Surrogate-model predictions

estimated HSE06 gives the (Si_Hf + Se_O) complex in orthorhombic HfO₂ [Pca2₁, no. 29] an E_bind (Se_O⁺⁴ + Si_Hf⁺¹ + h⁺ → (Se_O-Si_Hf)⁺⁶, positive = bound) of 3.14 eV.
ML-predicted HSE06 predicts that the (Crᵢ + Se_C) complex in 4H-SiC [P6₃mc, no. 186] has an E_bind (Se_C⁺² + Crᵢ⁰ → (Se_C-Crᵢ)⁺², positive = bound) of 0.34 eV.
ML-estimated HSE06 gives the (Sc_Al + C_Al) complex in α-Al₂O₃ [R3̄c, no. 167] an E_bind (C_Al⁻³ + Sc_Al⁻¹ → (C_Al-Sc_Al)⁻⁴, positive = bound) of 2 eV.
ML-predicted HSE06 gives Sc on Al's site next to Se on N's site in wurtzite AlN [P63mc] an E_bind (Sc_Al⁰ + Se_N⁺¹ → (Sc_Al-Se_N)⁺¹, positive = bound) of 0.05 eV.